Neural-network predictions for possibly hypothetical materials (not calculations)

With ML-r²SCAN, we obtain for Ca2RhIr2 (space group C2/m) an imaginary dielectric function ε2 (interband only) at 5 eV of 6.30. Calculations on the tin copper phosphide Sn₂CuP (space group Fm3̄m) with ML-r²SCAN yield an imaginary dielectric function ε2 (interband only) at 5 eV of 5.02. With ML-r²SCAN, we obtain for intermetallic Sr₃HfPd₁₂ (space group P4/mmm) an imaginary dielectric function ε2 (interband only) at 5 eV of 7.65. With ML-r²SCAN, we obtain for Hf₅Mg₅Co₄CuPd₂ (space group P4/mmm) an imaginary dielectric function ε2 (interband only) at 5 eV of 8.6. With ML-r²SCAN, we obtain for intermetallic MnNi₁₄Zn (space group Amm2) an imaginary dielectric function ε2 (interband only) at 5 eV of 5.31. With ML-r²SCAN, we obtain for intermetallic CaNiRu₂Zn (space group Imm2) an imaginary dielectric function ε2 (interband only) at 5 eV of 5.60. Calculations on the strontium silicide Sr₅Si₄ (space group C2/m) with ML-r²SCAN yield an imaginary dielectric function ε2 (interband only) at 5 eV of 5.73. Calculations on intermetallic MgPtCuZn (space group I4̄m2) with ML-r²SCAN yield an imaginary dielectric function ε2 (interband only) at 5 eV of 5.40. With ML-r²SCAN, we obtain for Ir15Si4 (space group I-43d) an imaginary dielectric function ε2 (interband only) at 5 eV of 10.2. With ML-r²SCAN, we obtain for Sr4MgBi3O12 (space group Im-3m) an imaginary dielectric function ε2 (interband only) at 5 eV of 1.98. With ML-r²SCAN, we obtain for Nb2WMo (space group F-43m) an imaginary dielectric function ε2 (interband only) at 5 eV of 22.7. With ML-r²SCAN, we obtain for the ytterbium tantalum carbide Yb₂Ta₇C₈ (space group P3̄m1) an imaginary dielectric function ε2 (interband only) at 5 eV of 9.7. Calculations on the indium nickel platinum antimonide In₂Ni₃PtSb₄ (space group P4̄m2) with ML-r²SCAN yield an imaginary dielectric function ε2 (interband only) at 5 eV of 8.15. With ML-r²SCAN, we obtain for intermetallic SrCu₄Al₆ (space group P6̄m2) an imaginary dielectric function ε2 (interband only) at 5 eV of 4.95. Calculations on ZrPt₃Se₂As₂ (space group P3m1) with ML-r²SCAN yield an imaginary dielectric function ε2 (interband only) at 5 eV of 8.6. Calculations on LaRuPC (space group P4/nmm) with ML-r²SCAN yield an imaginary dielectric function ε2 (interband only) at 5 eV of 8.7. Calculations on intermetallic YIr₂In₃ (space group C2) with ML-r²SCAN yield an imaginary dielectric function ε2 (interband only) at 5 eV of 9.2. With ML-r²SCAN, we obtain for intermetallic SrNi₂Sn₂ (space group P2₁/m) an imaginary dielectric function ε2 (interband only) at 5 eV of 6.84. With ML-r²SCAN, we obtain for intermetallic Sc₂NbPd₉ (space group P4/mmm) an imaginary dielectric function ε2 (interband only) at 5 eV of 7.73. Calculations on intermetallic CaLaGaCu (space group Amm2) with ML-r²SCAN yield an imaginary dielectric function ε2 (interband only) at 5 eV of 5.98. Calculations on intermetallic La₄RhZn₃ (space group Pmm2) with ML-r²SCAN yield an imaginary dielectric function ε2 (interband only) at 5 eV of 5.85. With ML-r²SCAN, we obtain for intermetallic Hf₂MoPd (space group P4/mmm) an imaginary dielectric function ε2 (interband only) at 5 eV of 11.9. Calculations on Ni3PdSn4 (space group P21/m) with ML-r²SCAN yield an imaginary dielectric function ε2 (interband only) at 5 eV of 9.2. With ML-r²SCAN, we obtain for intermetallic Ti₈CrBi₂ (space group Immm) an imaginary dielectric function ε2 (interband only) at 5 eV of 8.9.